At the ML-r²SCAN level, glassy Lu0.53Si0.39P0.08O1.775 (remark: a learned potential made the glass) shows a static dielectric constant of 9.
According to ML-r²SCAN, amorphous Ca63Al28Ge9 oxide (remark: a learned potential made the glass) has a static dielectric constant of 12.
At the ML-r²SCAN level, amorphous Ga35Ag34La24Y7 oxide (remark: a learned potential made the glass) shows a static dielectric constant of 17.
At the ML-r²SCAN level, glassy Al0.79Mg0.13P0.08O1.515 (remark: a learned potential made the glass) shows a static dielectric constant of 8.
At the ML-r²SCAN level, glassy SiAlYOxNy (Si:Al:Y = 56:27:17, O:N = 68:32) (remark: a learned potential made the glass) shows a static dielectric constant of 9.
According to ML-r²SCAN, glassy Nb0.58Ba0.42O1.87 (remark: a learned potential made the glass) has a static dielectric constant of 16.
According to ML-r²SCAN, glassy HfBaSiLaOxNy (Hf:Ba:Si:La = 38:37:19:6, O:N = 58:42) (remark: a learned potential made the glass) has a static dielectric constant of 16.
At the ML-r²SCAN level, glassy Ta0.71Ti0.24Ba0.05O2.305 (remark: a learned potential made the glass) shows a static dielectric constant of 21.